Output of a DFT surrogate for possibly hypothetical materials (not first-principles results).

[ML-r2SCAN] La2CaNbO6 (#6): m*_h,∥c = 6 mₑ
[ML-r2SCAN] FrNpF6 (R-3m): m*_h,∥c = 31 mₑ
[ML-r2SCAN] ZnB12C2 (#74): m*_h,∥c = 0.8 mₑ
[ML-r2SCAN] Cr3O4Br (#63): m*_h,∥c = 5 mₑ
[ML-r2SCAN+rVV10] Mn2InMo3Se8 (#166): m*_h,∥c = 3 mₑ
[ML-r2SCAN] SrBeP14 (#62): m*_h,∥c = 1.9 mₑ
[ML-r2SCAN+rVV10] NbLiUP2S8 (#167): m*_h,∥c = 9 mₑ
[ML-r2SCAN+rVV10] Ra2BiH (#9): m*_h,∥c = 1.9 mₑ
[ML-r2SCAN+rVV10] Ba4TiAs4 (#137): m*_h,∥c = 1.2 mₑ
[ML-r2SCAN+rVV10] La3CuSiSe7 (P63): m*_h,∥c = 3 mₑ
[ML-r2SCAN+rVV10] NaPbAs (#186): m*_h,∥c = 0.17 mₑ
[ML-r2SCAN+rVV10] KCs2PSe4 (#121): m*_h,∥c = 3.0 mₑ
[ML-r2SCAN] EuGd2Se4 (#26): m*_h,∥c = 29 mₑ
[ML-r2SCAN+rVV10] CuMg2AlSe4 (Cm): m*_h,∥c = 3 mₑ
[ML-r2SCAN] Cu8SiS6 (Pmn21): m*_h,∥c = 2.6 mₑ
[ML-r2SCAN+rVV10] C9H20Cl5N (#82): m*_h,∥c = 8 mₑ
[ML-r2SCAN] KLaPd(CN)6 (P-31c): m*_h,∥c = 3 mₑ
[ML-r2SCAN] AuCrTe2 (R-3m): m*_h,∥c = 0.5 mₑ
[ML-r2SCAN] Zn3TeI3 (#148): m*_h,∥c = 2.6 mₑ
[ML-r2SCAN+U] NiSb2O4 (#160): m*_h,∥c = 6 mₑ
[ML-r2SCAN] Li2AlGaS4 (I-4): m*_h,∥c = 1.0 mₑ
[ML-r2SCAN+rVV10] Ti(SeO3)2 (P-3m1): m*_h,∥c = 3 mₑ
[ML-r2SCAN+rVV10] KCdP (#194): m*_h,∥c = 6 mₑ
[ML-r2SCAN+U] K2Pd2V2OS7 (P21): m*_h,∥c = 4 mₑ
[ML-r2SCAN] Al2CdHgSb2SeS (#2): m*_h,∥c = 1.2 mₑ
[ML-r2SCAN] Y4Mg3S9 (I41/amd): m*_h,∥c = 2.1 mₑ
[ML-r2SCAN] CuCdPu2O8 (#65): m*_h,∥c = 2.1 mₑ
[ML-r2SCAN+rVV10] Fr3H2Br (#164): m*_h,∥c = 2.6 mₑ
[ML-r2SCAN] Ac2AgCuO2Te2 (#123): m*_h,∥c = 2.2 mₑ
[ML-r2SCAN+rVV10] Cs2TcAt5Cl (#107): m*_h,∥c = 1.8 mₑ
[ML-r2SCAN] Ba2H2BrI (#99): m*_h,∥c = 1.6 mₑ
[ML-r2SCAN] RhRuF6 (#148): m*_h,∥c = 6 mₑ